Machine-learning estimates, not calculations

{"compound": "monoclinic HfO2", "system": "Li_Hf-N_O pair", "method": "ML-HSE06", "remark": "shallow levels aren't counted", "+4/+2 ionization level above the VBM [eV]": 1.18}
{"compound": "zinc-blende ZnTe", "system": "complex of a nickel atom at an interstitial site and an extra, interstitial oxygen atom", "method": "ML-predicted HSE06", "E_B (neutral) [eV]": 0.28}
{"compound": "wurtzite ZnO", "system": "As on O's site next to a vacancy of O", "method": "estimated HSE06", "equilibrium binding energy at the valence band's top [eV]": -0.63}
{"compound": "CoSi2", "system": "He interstitial, fluorite-type", "method": "ML-r2SCAN", "activation energy for migration [eV]": 0.4}
{"compound": "4H-SiC", "space_group": "P63mc", "system": "first-neighbour pair formed by the Ge-on-Si substitution and a single Mn interstitial", "method": "ML-predicted HSE06", "fixed-charge binding energy (q = -1) [eV]": -0.02}
{"compound": "A-La2O3", "system": "Ti on La's site next to a vacancy of O", "method": "surrogate HSE06", "remark": "shallow levels aren't counted", "CBM-referenced depth of ε(0/-1) [eV]": 0.81}
{"compound": "beta-Si3N4", "space_group": "P63/m", "system": "substitutional Be on the Si site as a nearest neighbour of the Li_Si substitutional defect", "method": "ML-HSE06", "fixed-charge binding energy (q = -1) [eV]": 1.06}
{"compound": "ZB GaAs", "system": "Cd on the Ga sublattice in the first coordination shell of the Ga vacancy", "method": "ML-predicted HSE06", "remark": "shallow levels aren't counted", "-3/-4 thermodynamic level (from VBM) [eV]": 1.22}